Surrogate-model predictions

monoclinic HfO2 (P21/c), P on Hf's site next to Ta on Hf's site / estimated HSE / binding energy (positive if they attract) (Fermi level at the host's own trapped hole's level) 0.19 eV
3C-SiC (F-43m), S on C's site next to S on C's site / ML-predicted HSE / binding energy (positive if they attract) (Fermi level at mid-gap) -1.85 eV